Q: What does ML-r²SCAN give for tetragonal actinium magnesium phosphide Ac2MgP2 (P4/mbm)?
A: The atomization energy per atom is 4.36 eV atom⁻¹.

Q: What does ML-r²SCAN give for triclinic calcium zirconium nitride Ca5Zr2N6 (P-1)?
A: The atomization energy per atom is 5.25 eV atom⁻¹.